Rough figures, taken from calculations and perturbed at random.

For a system consisting of the InSb/Ga₀.₁₂₅In₀.₈₇₅Sb heterojunction grown on InSb(001) (remark: a layer has next to no gap), the approximate HSE06+SOC VBO (InSb − In₀.₈₇₅Ga₀.₁₂₅Sb) is 0.2 eV.
Based on approximate r²SCAN+rVV10 with HSE06 band edges, the CBO (ZrSeS − GeSe) for a ZrSeS/GeSe van der Waals heterostructure (remark: unreliable, as it has next to no gap) is estimated at -1.70 eV.
For a vacancy–aluminum defect pair (VMg–AlMg) in MgO (magnesium monoxide) (Fm-3m), we find the approximate HSE binding energy Eb (neutral defects, energy released on pairing) to be 6.34 eV.
Property: barrier to migration in the [0 0 1] direction; system: migration of the Zn_{Ga}–v_{Ga} pair in β-gallium sesquioxide (charge state -4) (remark: The guest and the vacancy have formal charges of one sign, so they may repel, and be kept together only by the definition); approximate HSE value: 2.65 eV.
For the solute-vacancy binding energy (positive when binding is favorable) for migration of the Au_{Ta}–v_{Ta} pair in bcc elemental tantalum, the approximate r²SCAN value is 0.3 eV.
Entry for migration of the Ge_{Zr}–v_{Zr} pair in monoclinic zirconium(IV) oxide (charge state -4): approximate r²SCAN barrier to migration in the [0 0 1] direction = about 2.9 eV.
Approximate r²SCAN predicts the ε(+/0) − Ev for a hydrogen–fluorine defect pair (Hᵢ–Fᵢ) in wurtzite gallium mononitride (remark: F_i–H_i can rearrange into a lower defect) to be about -0.7 eV.
With exchange and correlation described by approximate PBE0, the ε(-/3-) − Ev for a vacancy–boron defect pair (VN–BAl) in wurtzite aluminium nitride (remark: B_Al–v_N(-3) can rearrange into a lower defect; B_Al–v_N can rearrange into a lower defect) is about 5.9 eV.
